trigonal Mg3Be3Se3N2 (space group P-3) | ML-r2SCAN | optical dielectric constant: 5.40
SiSn3O8 (space group C2/m) | ML-r2SCAN | ε∞ (r2SCAN): 3.99
orthorhombic NaH2AsO3 (space group Pna21) | ML-HSE06 | optical dielectric constant: 2.50
monoclinic CuWO3F2 (space group P21/m) | ML-r²SCAN and HSE06 | optical dielectric constant: 3.51
H2NaAsO4 (space group R3) | ML-HSE06 | optical dielectric constant: 2.37
Lu2NI3 (space group Pbcn) | ML-r2SCAN | ε∞ (r2SCAN): 4.89
monoclinic Ca2Mn2PtSO10 (space group C2/c) | ML-HSE06 | optical dielectric constant: 4.15
MgZnO2 (space group R-3m) | ML-r2SCAN | ε∞ (r2SCAN): 3.73
trigonal MgZnCr4S8 (space group P3) | ML-r2SCAN | optical dielectric constant: 8.5
gaspéite (nickel(II) carbonate) | ML-r2SCAN | ε∞ (r2SCAN): 3.60
Sb(IO3)(SO4) (space group P21/c) | ML-r2SCAN | ε∞ (r2SCAN): 3.69
MgAl2C2 (space group P3m1) | ML-r2SCAN | ε∞ (r2SCAN): 7.43
orthorhombic InGa3Te2S8 (space group Pca21) | ML-HSE06 | optical dielectric constant: 6.58
hexagonal CuFe3O5 (space group P-62m) | ML-HSE06 | optical dielectric constant: 5.99
orthorhombic Zn3Mn2O5 (space group Cmc21) | ML-HSE06 | optical dielectric constant: 3.88
Sr3MgV2O9 (space group P-3m1) | ML-r2SCAN | ε∞ (r2SCAN): 5.84
triclinic KLiS2O7 (space group P-1) | ML-r2SCAN | ε∞ (r2SCAN): 2.24
hexagonal aluminium tantalate (space group P6222) | ML-r2SCAN | ε∞ (r2SCAN): 3.05
orthorhombic potassium plumbate (space group Cmc21) | ML-r2SCAN | optical dielectric constant: 3.44
Ca3Al3N5 (space group P-1) | ML-r2SCAN | ε∞ (r2SCAN): 4.73
rhombohedral RaCaO2 (space group R-3m) | ML-r2SCAN | optical dielectric constant: 3.98
monoclinic Bi7Nb3O18 (space group C2/m) | ML-r2SCAN | ε∞ (r2SCAN): 6.13
triclinic Be4ZnO5 (space group P1) | ML-r2SCAN | optical dielectric constant: 3.19
Ba6BAs5PbO21 (space group P213) | ML-r2SCAN | ε∞ (r2SCAN): 3.21